Note: every value here is a machine-learned estimate of the named method's result; none was calculated or measured. Some random noise has been added.

Note on interstitial Zr and a single Te atom replacing O side by side in Si2N2O (Cmc21) (remark: all defects neutral): pairwise binding energy with estimated HSE06 is 0.2 eV.
The defect-pair binding energy that estimated HSE06 assigns to the 1NN complex of interstitial H with Se on the O sublattice in bixbyite In2O3 (remark: all defects neutral) is 0.1 eV.
With exchange and correlation described by estimated HSE06, the binding energy for a defect pair in CeO2 (Fm-3m) with substitutional Sc on the Ce site next to an interstitial Nb atom (remark: all defects neutral) is 1.4 eV.
With the estimated HSE06 functional, the binding energy (neutral pair relative to its separate neutral parts, positive if bound) for the Al adatom paired with the S adatom at nearest-neighbour distance in monolayer WS2 works out to 2.7 eV.
Using estimated HSE06, we find that the pairwise binding energy for a vacancy on the O sublattice paired with one Cd atom in place of a host Mg atom at nearest-neighbour distance in MgO (remark: all defects neutral) is 1.8 eV.
Question: For a defect pair in zinc-blende BAs with the Y-on-B substitution next to an extra Ag atom between lattice sites (remark: all defects neutral), what is the pair binding energy in estimated HSE06? Answer: 2.2 eV.
Density functional theory with estimated HSE06 puts the neutral complex binding energy for a complex of one Cr atom in place of a host Ti atom and Ba substituting for Sr at nearest-neighbour separation in SrTiO3 (I4/mcm) at 0.7 eV.
We report the estimated HSE06 defect-pair binding energy for a single As atom replacing C paired with N occupying one C site at nearest-neighbour distance in 4H-SiC (remark: all defects neutral) as 1.33 eV.
If you need the neutral binding energy (referenced to the two isolated neutral defects, positive if pairing is favoured) for substitutional vanadium on the Al site paired with Au occupying one Al site at nearest-neighbour distance in AlAs (F-43m), estimated HSE06 gives about 2.4 eV.
With estimated HSE06, the binding energy (energy released when two neutral defects form a neutral pair) for an interstitial Ni atom and Sn at a site normally held by Ga on neighbouring sites in Ga2O3 (C2/m) is about 0.32 eV.
